Task: estimate the ML-r2SCAN result for K3AgW2O8 in P-3m1, trigonal.
Answer: effective hole mass 11.8 m_0

Q: What does ML-HSE06+SOC give for In0.375Ga0.625As0.4375Sb0.5625/In0.5Ga0.5Sb on GaSb(001) (remark: this method failed a lab check)?
A: The valence band discontinuity ΔE_v (positive if higher in the first layer) is -0.33 eV.